Properties predicted by machine learning for materials that may not exist

With ML-HSE06 hybrid DFT, we obtain for Sr24ZrGe7O40 [Imm2] an estimated band gap of 4.34 eV. Calculations on ordered CaTe0.125S0.875 [R-3m, No. 166] with ML-HSE06 hybrid DFT yield an estimated band gap of 2.22 eV.